These calculated values have been blurred a little, so none is exact

- monoclinic HfO2, nearest-neighbor pair of W replacing a Hf atom and S substituting for O: approximate HSE06 (remark: a level of S_O–W_Hf may be missing) energy gain upon S_O(0) + W_Hf(+2) → S_O–W_Hf(+2) 0.24 eV
- α-Al2O3, substitutional calcium on the aluminum sublattice next to germanium on the aluminum site: approximate HSE06 (remark: some electrons of Ca_Al–Ge_Al(-3) may be the host's own) complex binding energy for total charge -3 -0.75 eV
- α-quartz SiO2 in P3221, one Mg atom in place of a host Si atom immediately neighbouring the F interstitial: approximate HSE06 (remark: Mg_Si–F_i(+2) can rearrange into a lower defect; the host may rearrange around Mg_Si–F_i(+2); Mg_Si–F_i can rearrange into a lower defect; the host may rearrange around Mg_Si(+1); a lower state of Mg_Si(+1) may be missing; F_i(+1) can rearrange into a lower defect; F_i can rearrange into a lower defect) fixed-charge binding energy (q = +2) 1.4 eV